## TiBeO3 [R3c, #161]
ML-r2SCAN meta-GGA results
peak electromechanical coupling k² of the shear thickness mode: 24.5 %

## Zn3OS2 [Cc, #9]
ML-r2SCAN meta-GGA results
peak electromechanical coupling k² of the shear thickness mode: 2.3 %

## WO5P [P212121, #19]
ML-r²SCAN and HSE06 results
peak electromechanical coupling k² of the shear thickness mode: 0.8 %

## K6PuVCo2O11 [P1]
ML-r²SCAN+U and HSE06 results
peak electromechanical coupling k² of the shear thickness mode: 2.9 %

## SnP2N4 [Cmm2, #35]
ML-r2SCAN meta-GGA results
peak electromechanical coupling k² of the shear thickness mode: 5.2 %

## CuK2Sb [F-43m, #216]
ML-r2SCAN meta-GGA results
peak electromechanical coupling k² of the shear thickness mode: 1.9 %

## PtP2O7 [P21, #4]
ML-r²SCAN+U results
peak electromechanical coupling k² of the shear thickness mode: 1.8 %

## LiGaSi [F-43m]
ML-r2SCAN meta-GGA results
peak electromechanical coupling k² of the shear thickness mode: 0.6 %

## FeVP4S14 [P1, #1]
ML-r²SCAN+U and HSE06 results
peak electromechanical coupling k² of the shear thickness mode: 1.1 %

## ordered CuIn0.5Ga0.5Te2 [I-4, #82]
ML-r²SCAN+rVV10 and r²SCAN results
peak electromechanical coupling k² of the shear thickness mode: 0.1 %

## Bi2GeO5 [Cmc21, #36]
ML-r2SCAN meta-GGA results
peak electromechanical coupling k² of the shear thickness mode: 14.3 %

## SnLiAs [P63mc, #186]
ML-r²SCAN+rVV10 and r²SCAN results
peak electromechanical coupling k² of the shear thickness mode: 1.5 %

## SiNi3O9 [Cc]
ML-r²SCAN+U and HSE06 results
peak electromechanical coupling k² of the shear thickness mode: 4.4 %

## Ag6HfLu2Te2Se6 [P21, #4]
ML-r²SCAN+rVV10 and r²SCAN results
peak electromechanical coupling k² of the shear thickness mode: 1.2 %

## Li2GaAlS4 [I-4]
ML-r2SCAN meta-GGA results
peak electromechanical coupling k² of the shear thickness mode: 2.1 %

## Mg2BeSb2 [P3m1]
ML-r2SCAN meta-GGA results
peak electromechanical coupling k² of the shear thickness mode: 6.7 %

## NbZn2TbN4 [Pmn21, #31]
ML-r2SCAN meta-GGA results
peak electromechanical coupling k² of the shear thickness mode: 5.7 %

## MgZnS2 [Pmn21]
ML-r2SCAN meta-GGA results
peak electromechanical coupling k² of the shear thickness mode: 3.2 %

## TaInPtO6 [P42nm, #102]
ML-r2SCAN meta-GGA results
peak electromechanical coupling k² of the shear thickness mode: 1.0 %

## Au3La3Sb4 [I-43d, #220]
ML-r²SCAN+rVV10 and r²SCAN results
peak electromechanical coupling k² of the shear thickness mode: 1.6 %

## CTiO4 [P1, #1]
ML-r2SCAN meta-GGA results
peak electromechanical coupling k² of the shear thickness mode: 3.0 %

## VCu3Te3S [R3m, #160]
ML-r²SCAN+rVV10 and r²SCAN results
peak electromechanical coupling k² of the shear thickness mode: 1.2 %

## ClO3Br [P212121, #19]
ML-r²SCAN+rVV10 and r²SCAN results
peak electromechanical coupling k² of the shear thickness mode: 1.2 %

## TiSnO4 [P21212, #18]
ML-r2SCAN meta-GGA results
peak electromechanical coupling k² of the shear thickness mode: 0.5 %

## Na2MnSiO4 [Pc]
ML-r²SCAN+U and HSE06 results
peak electromechanical coupling k² of the shear thickness mode: 17.7 %

## ordered BaGe0.5Si0.5As2 [I-4, #82]
ML-r2SCAN meta-GGA results
peak electromechanical coupling k² of the shear thickness mode: 9.1 %

## BeZnS2 [Cm]
ML-r2SCAN meta-GGA results
peak electromechanical coupling k² of the shear thickness mode: 0.1 %

## LiAlSi [F-43m]
ML-r2SCAN meta-GGA results
peak electromechanical coupling k² of the shear thickness mode: 2.0 %

## GaVAs4O14 [P1, #1]
ML-r²SCAN+U and HSE06 results
peak electromechanical coupling k² of the shear thickness mode: 2.8 %

## V2NbO6 [P1, #1]
ML-r²SCAN+U and HSE06 results
peak electromechanical coupling k² of the shear thickness mode: 7.4 %

## CoBaF5 [R3m, #160]
ML-r²SCAN+U and HSE06 results
peak electromechanical coupling k² of the shear thickness mode: 7.2 %

## Ag2MgGeTe4 [I-42m]
ML-r²SCAN+rVV10 and r²SCAN results
peak electromechanical coupling k² of the shear thickness mode: 0.3 %